crystal  method  remark  electron barrier [eV]
TaTe2/Ge (110)  ML-r2SCAN with HSE06 band edges  this method failed a lab check  0.6